Rough figures, taken from calculations and perturbed at random.

Note that the approximate HSE06 hybrid DFT E_b (energy cost of separating the pair) for neutral defects for a Mg–Sc defect pair (Mg_Ti–Sc_Ti) in antiferrodistortive O3SrTi (remark: sensitive to the host's soft mode; the perfect host can distort, which the reference lacks; Mg_Ti–Sc_Ti(0) has rearranged away from the named sites; the host may rearrange around Mg_Ti–Sc_Ti(0); the host may rearrange around Mg_Ti(0)) is -0.17 eV.
The approximate HSE06 hybrid DFT result for the E_b (energy cost of separating the pair) for neutral defects of a F–vacancy defect pair (F_O–V_Al) in rhombohedral perovskite AlLaO3 (remark: the host may rearrange around F_O–v_Al(0)) is about 5.85 eV.
For Mg on Si's site next to O on C's site in 4H-SiC (P63mc), the E_b (energy cost of separating the pair) for neutral defects at the approximate HSE06 hybrid DFT level of theory is 5.81 eV.
Q: What is the approximate HSE06 hybrid DFT E_b (energy cost of separating the pair) for neutral defects for a zinc divacancy (V_Zn–V_Zn) in zinc-blende SeZn (No. 216) (remark: v_Zn–v_Zn(0) can rearrange into a lower defect; the host may rearrange around v_Zn–v_Zn(0); v_Zn–v_Zn can rearrange into a lower defect)? A: about 1.73 eV.
We report the approximate HSE06 hybrid DFT E_b (energy cost of separating the pair) for neutral defects for a Ca–H defect pair (Ca_Al–H_i) in corundum (Al2O3) as 5.7 eV.
Going by approximate HSE06 hybrid DFT, the E_b (energy cost of separating the pair) for neutral defects for a Sn–Ni defect pair (Sn_Si–Ni_i) in diamond cubic Si (No. 227) (remark: Sn_Si–Ni_i(0) is lower with its parts further apart) should be about -0.2 eV.
The E_b (energy cost of separating the pair) for neutral defects that approximate HSE06 hybrid DFT assigns to F on O's site next to Sr on Hf's site in monoclinic HfO2 (P21/c) (remark: the host may rearrange around Sr_Hf(0)) is about 5.1 eV.
Here the E_b (energy cost of separating the pair) for neutral defects for a B–Li defect pair (B_Ge–Li_i) in Ge-I is given by approximate HSE06 hybrid DFT as 1.51 eV.
Estimated E_b (energy cost of separating the pair) for neutral defects for a Si–Ti defect pair (Si_Al–Ti_Al) in wurtzite AlN (No. 186) (approximate HSE06 hybrid DFT): about 1.12 eV.
If you need the E_b (energy cost of separating the pair) for neutral defects for a F–Mg defect pair (F_O–Mg_Ti) in rutile O2Ti (remark: sensitive to the host's soft mode), approximate HSE06 hybrid DFT gives 3.2 eV.
The E_b (energy cost of separating the pair) for neutral defects obtained with approximate HSE06 hybrid DFT for a C–Ga defect pair (C_Si–Ga_Si) in alpha-quartz O2Si (No. 154) is 1.7 eV.
At the approximate HSE06 hybrid DFT level, the E_b (energy cost of separating the pair) for neutral defects for a N–Zn defect pair (N_O–Zn_In) in bixbyite In2O3 (No. 206) is about 1.6 eV.
[approximate HSE06 hybrid DFT] The E_b (energy cost of separating the pair) for neutral defects for a Ti–Zn defect pair (Ti_Ga–Zn_Ga) in monoclinic Ga2O3 is about 2.79 eV.
Evaluating the E_b (energy cost of separating the pair) for neutral defects for Ti on Si's site next to interstitial H in 4H-SiC (P63mc) with approximate HSE06 hybrid DFT gives about 1.54 eV.
Next is Al on Si's site next to interstitial F in 4H-SiC (P63mc), where approximate HSE06 hybrid DFT puts the E_b (energy cost of separating the pair) for neutral defects at about 2.53 eV.
Q: What is the approximate HSE06 hybrid DFT E_b (energy cost of separating the pair) for neutral defects for a P–H defect pair (P_Ge–H_i) in hexagonal GeO2 (remark: the host may rearrange around P_Ge–H_i(0))? A: about 2.1 eV.
